Estimated by a model fitted to DFT

formula; symmetry; case; method; result
ZnO; -; Sr_Zn–V_Zn pair in charge state -2, wurtzite; ML-estimated HSE06; migration energy 1.51 eV
Y3Al5O12; Ia-3d; Zr migration by the interstitial mechanism, garnet, charge +4; estimated HSE06; migration barrier 1.73 eV
Y2O3; -; P_i with charge -1, bixbyite; ML-estimated r2SCAN; migration barrier 1.39 eV
SiC; -; vacancy-mediated Lu_Si (V_Si partner) carrying total charge 0, 3C; ML-r2SCAN; kinetic barrier to long-range diffusion 5.63 eV